Learned estimates of DFT results for materials that may not exist (not first-principles results):

We ran ML-r2SCAN on the samarium scandium nitride Sm3ScN (Pm-3m) and found that its universal anisotropy index is 0.13.

When O12 Se1 Y6 (R-3) is calculated with ML-r2SCAN, the universal anisotropy index is 0.16.

When Hf7 Mn1 O25 Rb1 Se2 V1 (P212121) is calculated with ML-r2SCAN, the universal anisotropy index is 0.8.

When Mg7Mn22Nb15Ga (P4/mmm) is calculated with ML-r2SCAN, the universal anisotropy index is 0.6.

We ran ML-r2SCAN on the Zr-V-Zn compound Zr5VZn4 (Pnc2) and found that its universal anisotropy index is 1.6.

When the Ca-Ra-Zn compound CaRa2Zn (P63/mmc) is calculated with ML-r2SCAN, the universal anisotropy index is 0.4.

We ran ML-r²SCAN+rVV10 on La1 P1 Te1 Zr1 (P2/c) and found that its universal anisotropy index is 0.8.

We ran ML-r2SCAN on the Y-Ni-In compound YNi2In4 (P42/mnm) and found that its universal anisotropy index is 0.5.

We ran ML-r2SCAN on Ga1 Ge3 Sn4 (P4/mmm) and found that its universal anisotropy index is 1.6.

When Ca4AsBrNCl (R-3m) is calculated with ML-r²SCAN+rVV10, the universal anisotropy index is 0.23.

When B10H10Br8N2Sn (P-1) is calculated with ML-r²SCAN+rVV10, the universal anisotropy index is 1.8.

We ran ML-r2SCAN on MgIr2Ga (Fm-3m) and found that its universal anisotropy index is 0.08.

We ran ML-r2SCAN on the Sc-Co-Sn compound Sc4Co2Sn5 (P2/m) and found that its universal anisotropy index is 0.21.

We ran ML-r2SCAN on La10Sn2Pd9F2 (C2/m) and found that its universal anisotropy index is 0.5.

We ran ML-r2SCAN on the lithium gallium sulfide Li5GaS4 (P21/m) and found that its universal anisotropy index is 0.8.

When As1 S4 Y1 (I41/amd) is calculated with ML-r2SCAN, the universal anisotropy index is 0.6.